ML estimates for possibly hypothetical materials (not calculations)

MnAsO4·H2O (011) surface [C2/c, no. 15], from the bulk band edges by ML-r2SCAN+U => VBM depth below vacuum 8.01 eV
amorphous Ge10S54Te36 by ML-r2SCAN+rVV10 (remark: a learned potential made the glass) => elastic modulus 16.1 GPa
B2 Si7 Y3 [R-3m, no. 166] by ML-r2SCAN meta-GGA => plasma energy 3.79 eV
Lu6 O12 W1 [R-3, no. 148], Zr_{O} by ML-HSE06 hybrid DFT (remark: further charges may be stable) => donor level (+1/0) above Ev 3.77 eV
Fm-3m Pd(111) on Pbca ZnAs(010), fit 2 by ML-r2SCAN+rVV10 with HSE06 band edges (remark: this method failed a lab check) => Schottky barrier Φn 0.79 eV
Hf4 P5 Sc1 [R-3m, no. 166] by ML-r2SCAN meta-GGA => plasma energy 5.20 eV
F3 Mg1 Rb1 Se1 [Pbam, no. 55] by ML-r2SCAN+U => shear elastic modulus 21.9 GPa
amorphous Ag38In10Si52 (at.%) by ML-r2SCAN+rVV10 (remark: a learned potential made the glass) => elastic modulus 70 GPa